Estimated by a model fitted to DFT

ML-estimated r²SCAN+rVV10 predicts that Pnma CsPbBr3(010) on Pnma SrSnO3(101) has an interface separation energy of 1.09 J/m².

ML-estimated r²SCAN+rVV10 gives Pnma GdAlO3(100) on Fm-3m MgS(100) an interface separation energy of 0.85 J/m².